Estimates from a network trained on simulations for possibly hypothetical materials (not first-principles results).

Ga0.21Si0.08Te0.53Se0.18 glass was studied in ML-r2SCAN with HSE06's shift (remark: a learned potential made the glass; this method failed a lab check), where its estimated optical band gap (Tauc) equals 0.89 eV. Within ML-r2SCAN with HSE06's shift, La0.73Hf0.19Zr0.08O1.635 glass (remark: a learned potential made the glass; this method failed a lab check) is found to have an estimated optical band gap (Tauc) of 5.14 eV. SiGeOxNy glass (Si:Ge = 70:30, O:N = 55:45) was studied in ML-r2SCAN with HSE06's shift (remark: a learned potential made the glass; this method failed a lab check), where its estimated optical band gap (Tauc) equals 4.33 eV. SiZrOxNy glass (Si:Zr = 80:20, O:N = 85:15) was studied in ML-r2SCAN with HSE06's shift (remark: a learned potential made the glass; this method failed a lab check), where its estimated optical band gap (Tauc) equals 4.73 eV. amorphous Cu51Lu22Nb14Si13 oxide was studied in ML-r2SCAN with HSE06's shift (remark: a learned potential made the glass; this method failed a lab check), where its estimated optical band gap (Tauc) equals 3.96 eV. Within ML-r2SCAN with HSE06's shift, Ti0.66La0.34O1.83 glass (remark: a learned potential made the glass; this method failed a lab check) is found to have an estimated optical band gap (Tauc) of 4.32 eV. amorphous Sb64Te36 oxide was studied in ML-r2SCAN with HSE06's shift (remark: a learned potential made the glass; this method failed a lab check), where its estimated optical band gap (Tauc) equals 3.33 eV. Within ML-r2SCAN with HSE06's shift, amorphous Si56Al23Zr21 oxynitride with 27% N (remark: a learned potential made the glass; this method failed a lab check) is found to have an estimated optical band gap (Tauc) of 4.16 eV.